A fitted model's guesses for real and hypothetical materials (not calculations):

Ni<sub>2</sub>Mg<sub>8</sub>S (C2/m, #12) / ML-r2SCAN / plasma frequency: 4.4 eV